Crystal	Space group	Case	Functional	Remark	Result
Rb2WO4	C2/m	As on O's site	ML-HSE06 hybrid DFT	further charges may be stable	charge-state transition level (−1/0) referenced to the VBM 3.83 eV
crystalline In3Tl–amorphous zirconia interface	-	-	ML-r2SCAN meta-GGA	a learned potential made the glass; this method failed a lab check	WF_eff 3.95 eV